Machine-learning estimates, not calculations

At the surrogate hybrid DFT (HSE06) level, a defect pair of a C-for-O substitution and an interstitial Be atom in rutile germania in P4<sub>2</sub>/mnm, No. 136 (remark: shallow levels aren't counted) shows an E<sub>c</sub> − ε(8+/6+) of 3.35 eV.